1. CoFe2Se4 (space group C2/m), (20-1) surface: ML-r2SCAN surface energy γ 0.20 J/m²
2. orthorhombic Ac3AlS6(0 1 0) surface (space group Cmc21): ML-r2SCAN+rVV10 surface energy γ 0.82 J/m²
3. monoclinic La4Cu2O(2 0 -1) surface (space group C2/m): ML-r2SCAN+rVV10 surface energy γ 0.96 J/m²
4. triclinic MgSc2TaGe9B3(1 0 2) surface (space group P1): ML-r2SCAN surface energy γ 1.14 J/m²
5. orthorhombic PtAg4As2(0 1 0) surface (space group Cmmm): ML-r2SCAN surface energy γ 0.58 J/m²
6. rhombohedral Ba3Al2Cu2Au4(11-23) surface (space group R-3m): ML-r2SCAN surface energy γ 0.65 J/m²
7. trigonal RaZnMo2O8(10-12) surface (space group P-3m1): ML-r2SCAN surface energy γ 0.34 J/m²
8. Cs2AgVS4 (space group Fddd), (011) surface: ML-r2SCAN+rVV10 surface energy γ 0.22 J/m²
9. tetragonal RbTlTe2(2 0 1) surface (space group I4/mcm): ML-r2SCAN+rVV10 surface energy γ 0.34 J/m²
10. orthorhombic NbCoRu(3 0 1) surface (space group Imma): ML-r2SCAN surface energy γ 2.65 J/m²
11. cubic BaLaVMoO6(1 1 0) surface (space group F-43m): ML-r2SCAN surface energy γ 1.32 J/m²
12. hexagonal Tl3Zr6N4(0001) surface (space group P63/mmc): ML-r2SCAN surface energy γ 0.55 J/m²
13. tetragonal SrMnBiF(1 0 2) surface (space group P4/nmm): ML-r2SCAN surface energy γ 0.53 J/m²
14. orthorhombic Nb3C2Sc(0 0 1) surface (space group Immm): ML-r2SCAN surface energy γ 2.30 J/m²
15. monoclinic Tl3YS3(1 0 0) surface (space group P21/m): ML-r2SCAN+rVV10 surface energy γ 0.19 J/m²
16. monoclinic Mg2(SO4)S(0 1 0) surface (space group P2/c): ML-r2SCAN+rVV10 surface energy γ 0.56 J/m²